Surrogate-model predictions

At the surrogate r2SCAN+rVV10 level, CuPd (110)/B-ended CuAl2-structured Ta2B (001) (remark: this method has passed no lab check, and failed one on pairs that react) shows a work of separation of 4 J/m².

At the surrogate r2SCAN+rVV10 level, P63/mmc RhTe(10-10) on Pm-3m SrTiO3(110) (remark: this method failed a lab check: work of separation) shows a work of separation of 0.55 J/m².

At the surrogate r2SCAN+rVV10 level, P63/mmc MoTe2(0001) on Cmcm CaPtO3(011) shows a work of separation of 0.63 J/m².

According to surrogate r2SCAN+rVV10, an orthorhombic V6Si5 (010)/hexagonal Mg (10-11) stack has a work of separation of 2.31 J/m².

According to surrogate r2SCAN+rVV10, a rhombohedral Bi (0001)/bcc V (100) stack has a work of separation of 1.93 J/m².

According to surrogate r2SCAN+rVV10, a rhombohedral Ti5Al2C3 (0001)/tetragonal MoSi2 (110) stack has a work of separation of 4.66 J/m².

At the surrogate r2SCAN+rVV10 level, a hexagonal MoTe2 (0001)/tetragonal Ba2CaWO6 (110) stack shows a work of separation of 0.39 J/m².

At the surrogate r2SCAN+rVV10 level, a rock-salt ErAs (100)/L12 HfIr3 (111) stack shows a work of separation of 2.8 J/m².

At the surrogate r2SCAN+rVV10 level, a CsCl-type HoHg (110)/hexagonal Ti (10-11) stack shows a work of separation of 2.92 J/m².

According to surrogate r2SCAN+rVV10, a tetragonal Sn (110)/orthorhombic SrH2 (011) stack (remark: this method failed a lab check: work of separation) has a work of separation of 0.8 J/m².

At the surrogate r2SCAN+rVV10 level, P63/mmc Ti(0001) on P-3m1 MgBr2(0001) (remark: this method failed a lab check: work of separation) shows a work of separation of 0.28 J/m².

At the surrogate r2SCAN+rVV10 level, a CsCl-type NdZn (110)/fcc Cu (100) stack shows a work of separation of 2.63 J/m².

At the surrogate r2SCAN+rVV10 level, a rhombohedral AlF3 (01-12)/aragonite-type NdBO3 (101) stack shows a work of separation of 1.1 J/m².

According to surrogate r2SCAN+rVV10, a cubic Li2S (111)/cubic RuGe (100) stack has a work of separation of 0.99 J/m².

At the surrogate r2SCAN+rVV10 level, Co (0001)/Y-ended aluminium diboride-structured YB2 (11−21) (remark: this method has passed no lab check, and failed one on pairs that react) shows a work of separation of 2.34 J/m².

At the surrogate r2SCAN+rVV10 level, P6/mmm NdGa2(0001) on Fm-3m LiBr(110) (remark: this method failed a lab check: work of separation) shows a work of separation of 0.74 J/m².

At the surrogate r2SCAN+rVV10 level, an orthorhombic Sr2Si (100)/cubic SrMnO3 (111) stack shows a work of separation of 2.29 J/m².

At the surrogate r2SCAN+rVV10 level, a hexagonal NiSb (10-10)/tetragonal Mo2B (001) stack shows a work of separation of 2.72 J/m².

At the surrogate r2SCAN+rVV10 level, P63/mmc Mg(10-11) on Fm-3m Li2S(110) (remark: this method failed a lab check: work of separation) shows a work of separation of 0.6 J/m².

At the surrogate r2SCAN+rVV10 level, a trigonal Cs2PtC2 (10-10)/hexagonal AlN (11-20) stack shows a work of separation of 0.61 J/m².

At the surrogate r2SCAN+rVV10 level, Re (0001)/X2 oxyorthosilicate-structured Y2SiO5 (−111) (remark: this method failed a lab check: a work of adhesion's change between two substrates) shows a work of separation of 1.23 J/m².

At the surrogate r2SCAN+rVV10 level, a B2 TbMg (100)/cubic ZnGa2O4 (100) stack (remark: this method failed a lab check: work of separation) shows a work of separation of 3.96 J/m².

At the surrogate r2SCAN+rVV10 level, a bcc K (111)/hexagonal Tb (10-11) stack shows a work of separation of 0.52 J/m².

At the surrogate r2SCAN+rVV10 level, a rock-salt PaN (111)/cubic Nb3Ge (111) stack shows a work of separation of 3.56 J/m².